A fitted model's guesses for materials that may not exist (not simulated directly).

ML-HSE06 predicts that the Sm_Cd defect in CdZnTe2 [P-4m2] (remark: further charges may be stable; 4f levels left out) has a (1+/0) charge transition level above the VBM of 1.80 eV.

ML-r2SCAN with HSE06 band edges predicts that the Cl_O defect in barium tungsten oxide [I41/a] (remark: further charges may be stable) has a (1+/0) charge transition level above the VBM of 4.00 eV.

ML-HSE06 predicts that V on C's site in BC2N [R3m] (remark: further charges may be stable) has a (1+/0) charge transition level above the VBM of 1.40 eV.

ML-r2SCAN with HSE06 band edges gives interstitial H in NiZrNb2O8 [P2] (remark: further charges may be stable) a (1+/0) charge transition level above the VBM of 3.85 eV.

ML-DD-RSH-CAM predicts that the V_O defect in strontium tellurate [Pbcn] (remark: further charges may be stable) has a (1+/0) charge transition level above the VBM of 3.21 eV.

ML-HSE06 predicts that the V_Na defect in NaSi2N3 [Imm2] (remark: further charges may be stable) has a (1+/0) charge transition level above the VBM of 0.20 eV.

ML-HSE06 gives the C_S defect in CuNbS3 [Pnma] (remark: further charges may be stable) a (1+/0) charge transition level above the VBM of 0.41 eV.

ML-r2SCAN with HSE06 band edges gives the S_N defect in Mg4ZrN4 [P-1] (remark: further charges may be stable) a (1+/0) charge transition level above the VBM of 2.36 eV.

ML-r2SCAN with HSE06 band edges predicts that the Ca_i defect in CaPbF4 [P4/mmm] (remark: further charges may be stable) has a (1+/0) charge transition level above the VBM of 4.91 eV.

ML-HSE06 gives the Ho_Hg defect in HgZnS2 [P-4m2] (remark: further charges may be stable; 4f levels left out) a (1+/0) charge transition level above the VBM of 1.53 eV.

ML-DD-RSH-CAM gives the Cu_Mg defect in CuMgVO4 [Cmcm] (remark: further charges may be stable) a (1+/0) charge transition level above the VBM of 1.37 eV.

ML-r2SCAN with HSE06 band edges gives the Sb_In defect in CuMg2InS4 [I-42m] (remark: further charges may be stable) a (1+/0) charge transition level above the VBM of 1.08 eV.

ML-PBE0 gives the N_O defect in TiCO4 [I41/amd] (remark: further charges may be stable) a (1+/0) charge transition level above the VBM of 1.35 eV.

ML-HSE06 gives Mn on Zr's site in Bi2Zr2O7 [C2/m] (remark: further charges may be stable) a (1+/0) charge transition level above the VBM of 0.74 eV.

ML-DD-RSH-CAM predicts that the Cr_V defect in yttrium vanadate [Cmcm] (remark: further charges may be stable) has a (1+/0) charge transition level above the VBM of 2.62 eV.

ML-HSE06 gives the Pr_Cd defect in HgCd3Te4 [P-4m2] (remark: further charges may be stable; 4f levels left out) a (1+/0) charge transition level above the VBM of 1.09 eV.

ML-r2SCAN+rVV10 with HSE06 band edges gives the Te_Ba defect in BaAu2SiS4 [C2221] (remark: further charges may be stable) a (1+/0) charge transition level above the VBM of 0.05 eV.

ML-HSE06 gives At on O's site in BaSeO4 [I41/a] (remark: further charges may be stable) a (1+/0) charge transition level above the VBM of 3.17 eV.

ML-HSE06 gives the Zr_Y defect in CaYAgTeS2 [Cmcm] (remark: further charges may be stable) a (1+/0) charge transition level above the VBM of 1.18 eV.

ML-HSE06 predicts that the Al_Zn defect in CdZn2Se3 [Cc] (remark: further charges may be stable) has a (1+/0) charge transition level above the VBM of 2.05 eV.

ML-HSE06 predicts that the Sm_Cd defect in Cu2CdSnSe2S2 [Fmm2] (remark: further charges may be stable; 4f levels left out) has a (1+/0) charge transition level above the VBM of 0.85 eV.

ML-HSE06 predicts that the Br_S defect in Ba2Cu2S3 [C2/m] (remark: further charges may be stable) has a (1+/0) charge transition level above the VBM of 1.62 eV.

ML-DD-RSH-CAM gives the F_i defect in lithium hexafluorophosphate [R-3] (remark: further charges may be stable) a (1+/0) charge transition level above the VBM of 3.38 eV.

ML-r2SCAN+rVV10 with HSE06 band edges predicts that the Al_Zn defect in MgZnTe2 [P-4m2] (remark: further charges may be stable) has a (1+/0) charge transition level above the VBM of 2.51 eV.

ML-r2SCAN with HSE06 band edges gives the V_O defect in GdHf6NbO16 [P1] (remark: further charges may be stable) a (1+/0) charge transition level above the VBM of 3.87 eV.

ML-r2SCAN with HSE06 band edges predicts that the N_Al defect in GaAlN2 [Pmc21] (remark: further charges may be stable) has a (1+/0) charge transition level above the VBM of 2.22 eV.

ML-HSE06 predicts that the N_O defect in yttrium oxytungstate [P212121] (remark: further charges may be stable) has a (1+/0) charge transition level above the VBM of 2.12 eV.

ML-HSE06 predicts that interstitial Cd in MgCd4Se5 [R3m] (remark: further charges may be stable) has a (1+/0) charge transition level above the VBM of 1.77 eV.

ML-HSE06 gives the Ge_B defect in Al24WB7N32 [P1] (remark: further charges may be stable) a (1+/0) charge transition level above the VBM of 1.93 eV.

ML-r2SCAN with HSE06 band edges gives Cr on Hf's site in HfSnO4 [P2/c] (remark: further charges may be stable) a (1+/0) charge transition level above the VBM of 1.57 eV.

ML-HSE06 gives Ga on Zn's site in Zn9Ga4Te11 [Pm] (remark: further charges may be stable) a (1+/0) charge transition level above the VBM of 0.88 eV.

ML-r2SCAN with HSE06 band edges predicts that the V_Si defect in SrSiTeO6 [P312] (remark: further charges may be stable) has a (1+/0) charge transition level above the VBM of 1.78 eV.